Formula	Functional	γ_int [J/m2]
In2AsP (001) covered by La	ML-r2SCAN	-3.97